Surrogate-model predictions

crystal & symmetry & case & theory & result \\
\hline
wurtzite AlN & - & one Ge atom in place of a host Al atom in the first coordination shell of one Mo atom in place of a host Al atom & estimated HSE06 & energy gain upon Ge_Al(+1) + Mo_Al(+2) → Ge_Al–Mo_Al(+3) -1.04 eV \\
monoclinic ZrO2 & P21/c & 1NN complex of the Ga-on-Zr substitution with Ba occupying one Zr site & ML-HSE06 & binding energy (positive if they attract) (Ba_Zr(0) + Ga_Zr(0) → Ba_Zr–Ga_Zr(0)) 1.72 eV \\
m-HfO2 & - & Te on O's site next to interstitial Fe & ML-HSE06 & binding energy of the pair in charge state 0 0.6 eV \\
wurtzite GaN & - & nearest-neighbour configuration of one In atom in place of a host Ga atom and an interstitial Fe atom & estimated HSE06 & complex binding energy, In_Ga(0) + Fe_i(+2) → In_Ga–Fe_i(+2) 0.04 eV \\